At the ML-DFT-r2SCAN level, YMoN3(22-1) surface (P2_1/m) (from the bulk band edges) shows an ionisation energy of 5.4 eV.
According to ML-r²SCAN+rVV10, Hg and Mg on each other's sites in MgZnHg2S4 (R3m) (charge: 0) has an antisite pair formation energy (nearby sites) of -0.2 eV.